Estimated by a model fitted to DFT

Within surrogate HSE06, the 1NN complex of the In-on-Cd substitution with substitutional Nb on the Cd site in zinc-blende CdTe in F-43m (remark: shallow levels aren't counted) is found to have a CBM-referenced depth of ε(+2/+1) of 0.39 eV.
Within ML-HSE06, Fe on Ga's site next to Fe on Ga's site in β-Ga2O3 in C2/m (remark: shallow levels aren't counted) is found to have a +1/0 level below the conduction band minimum of 3.51 eV.
Within surrogate HSE06, C on La's site next to Si on O's site in hexagonal La2O3 (remark: shallow levels aren't counted) is found to have a E_C − ε(+7/+5) of 3.48 eV.
Within estimated HSE06, Hf on the Zr site beside Cl in place of one O atom in monoclinic ZrO2 (remark: shallow levels aren't counted) is found to have a charge transition level (+3/+1) below the conduction band minimum of 4.68 eV.
Within ML-estimated HSE06, the nearest-neighbour pair of one Sb atom in place of a host Ge atom and interstitial Co in diamond-cubic Ge in Fd-3m (remark: shallow levels aren't counted) is found to have an energy of the +2/0 transition below the conduction band bottom of 0.1 eV.
The Nb_In-Mn_i pair in zinc-blende InP was studied in ML-estimated HSE06 (remark: shallow levels aren't counted), where its +1/0 transition level relative to the CBM (downward) equals 0.27 eV.
Within ML-estimated HSE06, Ga occupying one Al site paired with a single Co interstitial at nearest-neighbour distance in wurtzite AlN (remark: shallow levels aren't counted) is found to have a transition level below conduction band (0/-1) of 0.56 eV.
Within ML-HSE06, a calcium atom occupying a zinc site next to tantalum in place of one zinc atom in wurtzite ZnO (remark: shallow levels aren't counted) is found to have a +2/+1 level below the conduction band minimum of 0.32 eV.
The nearest-neighbour configuration of O at a site normally held by C and N substituting for Si in 3C-SiC was studied in ML-predicted HSE06 (remark: shallow levels aren't counted), where its E_C − ε(+3/+1) equals 1.81 eV.
Within ML-HSE06, the Ga_Si-H_i complex in hafnon, HfSiO4 (remark: shallow levels aren't counted) is found to have a distance of the +1/0 level below the conduction band of 6.86 eV.
A nearest-neighbor pair of a Be_i interstitial and Al in place of one Hf atom in monoclinic HfO2 was studied in ML-predicted HSE06 (remark: shallow levels aren't counted), where its +1/-1 transition level relative to the CBM (downward) equals 0.97 eV.
A Be atom occupying a Si site next to F on the O site in α-quartz SiO2 was studied in surrogate HSE06 (remark: shallow levels aren't counted), where its transition level below conduction band (+1/0) equals 7.01 eV.